crystal & symmetry & case & method & remark & result \\
\hline
monoclinic AlHSe & P21/m & - & ML-r2SCAN+rVV10 & - & energy distance from the lowest conduction band to the next 0.41 eV \\
InGaP2 (110)–YH2 interface & - & - & ML-r2SCAN with HSE06 band edges & this method failed a lab check & EF − Ev at the interface 1.13 eV \\
Sr2Re2GaGe & P4mm & - & ML-r2SCAN & - & predicted band gap with SOC 0.00 eV \\
Ti4ZnRhO2 & P-6m2 & - & ML-r2SCAN & - & imaginary part of the dielectric constant due to interband transitions at 3 eV 13.0 \\
monoclinic Au2F8Mn(010) surface & P21/c & - & ML-r2SCAN & - & average surface stress (fxx + fyy)/2 (positive in tension) 0.10 N/m \\
Sr5NbCo2AsO13 & I4/m & (001) surface, from the bulk band edges & ML-r2SCAN+U & - & CBM depth below vacuum 2.86 eV \\
monoclinic AuO6Sr2Ta & C2/m & - & ML-r2SCAN shifted to the HSE06 gap & - & birefringence in the long-wavelength limit 0.30 \\
trigonal AgBa6Ge & P-31c & - & ML-r2SCAN & - & atomic volume 50.9 Å³/atom \\